Machine-learning estimates for real and hypothetical materials (not first-principles results)

At the ML-r2SCAN+rVV10 level, a (010) slab of SrRhPdZr2 [#11] shows a γ_surf of 1.29 J/m². At the ML-r2SCAN+rVV10 with HSE06 band edges level, a Ruddlesden-Popper Ca3Ti2O7 (100)/Ruddlesden-Popper Ca3Ti2O7 (110) stack shows a valence band lineup (film measured from the substrate) of 0.11 eV. According to ML-r2SCAN+rVV10 with HSE06 band edges, WC-type MoP (10-10)/cubic GaSb (110) (remark: this method failed a lab check) has an n-type SBH of 0.33 eV. According to ML-r²SCAN, largely disordered Zr3Pt/a-HfO2, with 4.5 interfacial O atoms per nm² (remark: a learned potential made the glass) has an unrelaxed Wad of 3.87 J/m². At the ML-r2SCAN+rVV10 level, amorphous As36Ga45Te19 (remark: a learned potential made the glass) shows an elastic modulus (E) of 49.8 GPa. According to an ML model of the study of adsorption in HSE06+D4 (starting from r2SCAN's structures), a (130) slab of Zr4BAs2 [#63] has a ΔE_H* (HSE06+D4) of -1.61 eV. At the ML-HSE06 + spin-orbit coupling level, In0.8125Al0.125Ga0.0625As/In0.4375Al0.5625As0.625P0.375 on Al0.9375Ga0.0625Sb(001) (remark: this method failed a lab check) shows a conduction band lineup (second layer measured from the first layer) of 0.67 eV. At the ML model of a dielectric-dependent hybrid + spin-orbit coupling level, the β-Al0.5In0.25Ga1.25O3–β-Al1.5In0.5O3 heterointerface, coherently strained to (−201)-oriented β-Ga2O3 (remark: this method failed a lab check) shows a valence band lineup (first layer measured from the second layer) of 0.20 eV. According to ML-r2SCAN with HSE06 band edges, a strontium-on-silver substitution in Ag2O [#224] (remark: further charges may be stable) has a trap level Et − Ev (0/+) of 1.00 eV. According to ML-r²SCAN, a NbIr contact to InAs (110) has an areal energy density of the interface of 0.96 J/m². According to ML-r²SCAN, crystalline NbAlN2/a-ZrO2 (remark: a learned potential made the glass) has an unrelaxed Wad of 3.12 J/m². According to ML-r²SCAN, an isolated Mg solute atom in Cu [#225] has a ΔH_sol (elemental solute reference) of 0.07 eV. According to ML-r2SCAN+rVV10, amorphous Zr41La39Hf20 oxynitride with 18% N (remark: a learned potential made the glass) has an energy of formation of -3.33 eV atom⁻¹. According to ML-r2SCAN+rVV10 with HSE06 band edges, Pm-3m HfRu(110) on Cm YAl3N4(010) [wurtzite (11-20)] (remark: this method failed a lab check) has an n-type SBH of 1.43 eV. According to ML-r2SCAN+rVV10, LiCdGaS3 [#9] has an effective mass of a hole (m*h) of 1.21 m_e. At the ML-r²SCAN level, Y5Ag2In [#140] shows an E_form of -0.34 eV atom⁻¹.